Surrogate-model predictions for known or invented materials:

## AuInMg6 in No. 187
ML-r2SCAN meta-GGA results
formation energy from the elements: -0.24 eV atom⁻¹